## orthorhombic Au6HfMg5 (Cmmm)
ML-DFT (r2SCAN) results
ε_2^inter(2 eV): 16

## trigonal CoIn3Al5Y3 (P-3m1)
ML-DFT (r2SCAN) results
ε_2^inter(2 eV): 24

## tetragonal ordered MgAl0.2In0.8 (P4/mmm)
ML-DFT (r2SCAN) results
ε_2^inter(2 eV): 26

## monoclinic MoZrS3 (P21/m)
ML-r2SCAN+rVV10 results
ε_2^inter(2 eV): 7

## cubic SnCoAlMg2Ca2 (Fm-3m)
ML-DFT (r2SCAN) results
ε_2^inter(2 eV): 22

## hexagonal Au3Mn2Si (P63/mmc)
ML-DFT (r2SCAN) results
ε_2^inter(2 eV): 22

## monoclinic RhIr2BaO9 (C2)
ML-DFT (r2SCAN) results
ε_2^inter(2 eV): 6.4

## tetragonal Ta2ScZr6Si2C4 (P-4m2)
ML-DFT (r2SCAN) results
ε_2^inter(2 eV): 17

## monoclinic Zn5Rh2Mn5 (C2/m)
ML-DFT (r2SCAN) results
ε_2^inter(2 eV): 21

## tetragonal Zn2Co4CuGe (P4/mmm)
ML-DFT (r2SCAN) results
ε_2^inter(2 eV): 19

## orthorhombic ZnAuLa (Pnma)
ML-DFT (r2SCAN) results
ε_2^inter(2 eV): 14

## rhombohedral GaTi16Zr2 (R3m)
ML-DFT (r2SCAN) results
ε_2^inter(2 eV): 25